A fitted model's guesses.

Within ML-r2SCAN with HSE06 band edges, interstitial Li in TeO2 [P212121] (remark: further charges may be stable) is found to have an E(+/0) - E_VBM of 3.40 eV.
Within ML-HSE06, a lutetium-for-calcium substitution (Lu_Ca) in CaO6Sc2Ti [R3] (remark: further charges may be stable) is found to have an E(+/0) - E_VBM of 4.17 eV.
Within ML-DD-RSH-CAM, a potassium-for-barium substitution (K_Ba) in Ba5O6Sr [C2/m] (remark: further charges may be stable) is found to have an E(+/0) - E_VBM of 0.83 eV.
Within ML-DD-RSH-CAM, As on N's site in LuWN2 [P-1] (remark: further charges may be stable) is found to have an E(+/0) - E_VBM of 0.01 eV.
A nickel-for-gallium substitution (Ni_Ga) in Ga2P4Sr3 [C2/c] was studied in ML-HSE06 (remark: further charges may be stable), where its E(+/0) - E_VBM equals 0.01 eV.
An indium-on-phosphorus antisite defect (In_P) in CuInP4Si4 [P1] was studied in ML-r2SCAN with HSE06 band edges (remark: further charges may be stable), where its E(+/0) - E_VBM equals 0.41 eV.
Within ML-r2SCAN with HSE06 band edges, a chlorine-for-oxygen substitution (Cl_O) in GeO2 [Pbcn] (remark: further charges may be stable) is found to have an E(+/0) - E_VBM of 3.95 eV.
A chlorine-for-oxygen substitution (Cl_O) in O5Ta2 [C2/c] was studied in ML-DD-RSH-CAM (remark: further charges may be stable), where its E(+/0) - E_VBM equals 5.02 eV.
Within ML-HSE06, a chromium-for-titanium substitution (Cr_Ti) in O2Ti [P42/mnm] (remark: further charges may be stable) is found to have an E(+/0) - E_VBM of 0.73 eV.
Within ML-r2SCAN with HSE06 band edges, an yttrium-on-rhodium antisite defect (Y_Rh) in O3RhY [Pnma] (remark: further charges may be stable) is found to have an E(+/0) - E_VBM of 0.21 eV.
Within ML-HSE06, a selenium-for-antimony substitution (Se_Sb) in double perovskite O6SbSr2Y (remark: further charges may be stable) is found to have an E(+/0) - E_VBM of 3.08 eV.
Cl on Te's site in Ba2OTe [P4/nmm] was studied in ML-r2SCAN+rVV10 with HSE06 band edges (remark: further charges may be stable), where its E(+/0) - E_VBM equals 2.57 eV.